Surrogate-model predictions

Hf0.5Zr0.5O2 in hafnia's polar orthorhombic form, with Hf and Zr in alternate (001) planes, C_Hf substitutional defect adjacent to the Te_O substitutional defect by ML-estimated HSE06 (remark: shallow levels aren't counted) => depth of the -2/-4 level below the CBM 0.61 eV
alpha-Al2O3 (R-3c), complex of a single Li atom replacing Al and the In_Al substitutional defect at nearest-neighbour separation by ML-predicted HSE06 (remark: shallow levels aren't counted) => transition level below conduction band (+2/+1) 7.97 eV
monoclinic HfO2, nearest-neighbour pair of Mo on the Hf sublattice and the W_Hf substitutional defect by ML-HSE06 (remark: shallow levels aren't counted) => 0/-1 thermodynamic level below the CBM 1.19 eV